Surrogate-model predictions

When a complex of N at an interstitial site and a single Hf vacancy at nearest-neighbour separation in monoclinic HfO2 is calculated with ML-estimated HSE06, the binding energy (positive if they attract) (between neutral defects) is 4.99 eV. When a Sc atom occupying a C site next to a vacancy on the C site in 3C-SiC in F-43m is calculated with surrogate HSE06, the binding energy, neutral complex from neutral partners is 2.84 eV. When the Mg_Ga-V_N complex in α-GaN is calculated with surrogate HSE06, the binding energy (positive if they attract) (Mg_Ga(-1) + v_N(+3) → Mg_Ga–v_N(+2)) is 1.63 eV. We ran estimated HSE06 on Sr replacing a Zr atom next to a vacant Zr site in monoclinic ZrO2 and found that its complex binding energy with E_F at the host's own trapped hole's level is 1.32 eV. We ran ML-HSE06 on the nearest-neighbour configuration of one S atom in place of a host O atom and the Ca_Si substitutional defect in quartz (SiO2) in P3221 and found that its fixed-charge binding energy (q = +1) is 4.86 eV.